an ML model of the study of a defect (r²SCAN, against HSE06's band edges) gives interstitial Co in Cs2PbSnBi2 (Pnma) (remark: further charges may be stable) a defect formation energy at mid-gap under the most favorable growth conditions of 1.93 eV.